At the ML-r²SCAN level, paired Ge-on-Ce and Ce-on-Ge antisites in Mg2CeGeN4 [#31] (charge: 0) shows a formation energy of a close antisite pair of 2.82 eV.

At the ML-r²SCAN level, paired Mg-on-Si and Si-on-Mg antisites in Mg2PdSi [#194] (charge: 0) shows a formation energy of a close antisite pair of 1.33 eV.

At the ML-r²SCAN level, paired Nb-on-Ti and Ti-on-Nb antisites in Ti3NbN4 [#221] (charge: 0) shows a formation energy of a close antisite pair of -0.14 eV.

According to ML-r²SCAN, paired Ge-on-Zn and Zn-on-Ge antisites in ZnGeN2 [#33] (charge: 0) has a formation energy of a close antisite pair of 1.95 eV.

According to ML-r2SCAN+rVV10, paired N-on-H and H-on-N antisites in C6H15ClN2S [#2] (charge: 0) has a formation energy of a close antisite pair of 0.53 eV.

According to ML-r²SCAN, paired Cd-on-Sc and Sc-on-Cd antisites in Cd3Sc2O6 [#139] (charge: 0) has a formation energy of a close antisite pair of 0.83 eV.

According to ML-r²SCAN, Si and Co on each other's sites in AcCo2Si2 [P21/c] (charge: 0) has a formation energy of a close antisite pair of 2.39 eV.

At the ML-r²SCAN level, paired Ga-on-Ti and Ti-on-Ga antisites in Ti2GaC [#194] (charge: 0) shows a formation energy of a close antisite pair of 4.61 eV.

At the ML-r²SCAN level, paired Au-on-Na and Na-on-Au antisites in NaAu [#225] (charge: 0) shows a formation energy of a close antisite pair of 1.54 eV.

At the ML-r²SCAN level, paired In-on-Al and Al-on-In antisites in InGa2AlSb4 [#111] (charge: 0) shows a formation energy of a close antisite pair of -0.11 eV.

According to ML-r²SCAN, paired Nb-on-Ti and Ti-on-Nb antisites in NbTiP [#62] (charge: 0) has a formation energy of a close antisite pair of 0.96 eV.

According to ML-r²SCAN, paired In-on-Zn and Zn-on-In antisites in Zn3In2 [#194] (charge: 0) has a formation energy of a close antisite pair of 0.38 eV.